Machine-learning estimates, not calculations

| Compound | Theory | Remark | Ideal work of separation (W_sep) [J/m^2] |
|---|---|---|---|
| Im-3m V(110) on I4/mmm Bi2O2Se(103) | ML-estimated r²SCAN+rVV10 | this method failed a lab check: work of separation | 3.4 |
| film of tetragonal TiSb2(101) on rhombohedral Ti5Al2C3(0001) | ML-estimated r²SCAN+rVV10 | - | 3.36 |
| film of cubic Ca(110) on orthorhombic YF3(010) | ML-estimated r²SCAN+rVV10 | this method failed a lab check: work of separation | 0.56 |
| film of cubic Ni3Ge(111) on hexagonal Zr(0001) | ML-estimated r²SCAN+rVV10 | - | 4.3 |